Neural-network predictions for materials that may not exist.

- Gd₂Lu₂Al₂SbAsO₁₄ (Imma): ML-DFT-r2SCAN (remark: without LO-TO splitting) top optical phonon 809 cm⁻¹
- P2₁/m HfS₃(001)/I4̄2d CaGeN₂(100) junction: ML-r²SCAN+rVV10 (remark: this method failed a lab check) work of separation 0.56 J/m²
- AlAsP (P fraction 0.125)/InGaAs (In fraction 0.25) on InP(001): ML-HSE06 with spin–orbit coupling (remark: this method failed a lab check) electron barrier from the first layer into the second -0.48 eV
- PtRhTe₆ (R3̄), neutral vacancy on the platinum sublattice (V(Pt)), platinum-rich environment: ML-DFT-r2SCAN defect formation energy 1.91 eV
- a-Y₅₂W₄₈: ML-DFT-r2SCAN (remark: a learned potential made the glass) density 9.19 g/cm³
- Ag₂SbRhSe₄ (P6̄m2): ML-DFT-HSE06 predicted band gap 0.12 eV
- SnSi3Se4 (R3m): ML-r²SCAN+rVV10 bulk modulus 35.6 GPa
- MoW on amorphous ZrO2 with 7 O/nm² between them: ML-DFT-r2SCAN (remark: a learned potential made the glass; this method failed a lab check) effective work function 4.31 eV
- melt-quenched amorphous Ta₂O₅-WO₃-TeO₂-TiO₂ (28.4 mol% WO₃, 17.9 mol% TeO₂ and 4.5 mol% TiO₂, balance Ta₂O₅): ML-DFT-r2SCAN (remark: a learned potential made the glass) static dielectric constant 18.2
- LaMn₂GeTe (P4/nmm): ML-DFT-r2SCAN plasma frequency 1.43 eV
- AlGaSb (Al fraction 0.125)/AlGaSb (Al fraction 0.9375) on GaSb(001): ML-HSE06 with spin–orbit coupling (remark: this method failed a lab check) hole barrier from the first layer into the second 0.36 eV
- Rh₂Sn contact to ZnO(0001): ML-DFT-r2SCAN interface energy 1.23 J/m²